Machine-learning estimates, not calculations

alpha-quartz GeO2 (space group P3121), P on Ge's site next to interstitial C
functional: ML-estimated HSE06
reaction energy gain for P_Ge(+1) + C_i(+2) → P_Ge–C_i(+3): -0.86 eV